Neural-network predictions for possibly hypothetical materials (not simulated directly):

When ordered ZnSiSn0.25Ge0.75O5 (100) in P1 is calculated with ML-r²SCAN, the surface energy is 1.00 J/m2.
When Zr2Rh5Ge (112) in P4/mmm is calculated with ML-r²SCAN, the surface energy is 2.09 J/m2.
We ran ML-r²SCAN on CsHf3Bi4Sb (100) in Pmmm and found that its surface energy is 0.18 J/m2.
We ran ML-r²SCAN on the (0001) surface of Sb2TaW3 in R-3m and found that its surface energy is 0.21 J/m2.
We ran ML-r2SCAN+U on LiAlCr2V2O8 (130) in Cmc21 and found that its surface energy is 1.59 J/m2.
We ran ML-r²SCAN on Sc2NiGeMg (001) in C2/m and found that its surface energy is 1.11 J/m2.
We ran ML-r2SCAN+rVV10 on CrTeS4 (100) in P2/m and found that its surface energy is 0.19 J/m2.
When Li5Sn2 (10-11) in R-3m is calculated with ML-r2SCAN+rVV10, the surface energy is 0.73 J/m2.